monoclinic Ag3 La2 Se6 Sn1 (#12); ML-r²SCAN; reflectance at the dip minimum 27.9 %
orthorhombic Ga6 Mg2 Y1 (#71); ML-r²SCAN; reflectance at the dip minimum 59.2 %
SSn5As4 (Imm2); ML-r²SCAN; reflectance at the dip minimum 55.9 %
hexagonal Au2 Hf1 Ru1 (#194); ML-r²SCAN; reflectance at the dip minimum 48.8 %
orthorhombic Mo3 Sb1 V2 (#44); ML-r²SCAN; reflectance at the dip minimum 56.3 %
Zr2VCa (P4/mmm); ML-r²SCAN; reflectance at the dip minimum 47.2 %
Ta5Mn3Nb4Se3 (P42/mmc); ML-r²SCAN; reflectance at the dip minimum 51.1 %
trigonal Co1 Ga6 Ru3 (#156); ML-r²SCAN; reflectance at the dip minimum 41.4 %
ZnLaBiAg (P4mm); ML-r²SCAN; reflectance at the dip minimum 50.0 %
monoclinic Ag3 Bi6 Ca9 Ir3 Sn2 Zn4 (#6); ML-r²SCAN; reflectance at the dip minimum 42.1 %
hexagonal Ca3 Cu2 In3 Pt1 (#189); ML-r²SCAN; reflectance at the dip minimum 46.9 %
LiCuP (P63/mmc); ML-r²SCAN; reflectance at the dip minimum 10.6 %
tetragonal Au4 Cu1 Sr2 Zn3 (#115); ML-r²SCAN; reflectance at the dip minimum 67.6 %
Y4Pd3Cu (Pmm2); ML-r²SCAN; reflectance at the dip minimum 41.8 %
rhombohedral Cu2 In15 Sc2 (#166); ML-r²SCAN; reflectance at the dip minimum 71.6 %
monoclinic C1 Ge4 Se5 (#12); ML-r²SCAN; reflectance at the dip minimum 46.7 %
monoclinic Mg2 Y6 Zr1 (#12); ML-r²SCAN; reflectance at the dip minimum 51.8 %
tetragonal Mg1 Pd4 Sn3 (#123); ML-r²SCAN; reflectance at the dip minimum 44.7 %
monoclinic La1 Os1 Se1 Si1 (#12); ML-r²SCAN; reflectance at the dip minimum 33.6 %
Au2RbSbTe4 (I-42m); ML-r²SCAN+rVV10; reflectance at the dip minimum 29.6 %
tetragonal Cu5 Ni1 Zn2 (#139); ML-r²SCAN; reflectance at the dip minimum 55.3 %
TiCoGe (P-62m); ML-r²SCAN; reflectance at the dip minimum 50.9 %
orthorhombic C1 Ti3 V1 (#63); ML-r²SCAN; reflectance at the dip minimum 45.0 %
orthorhombic Ca2 Ga3 Mn4 Pd1 (#44); ML-r²SCAN; reflectance at the dip minimum 47.9 %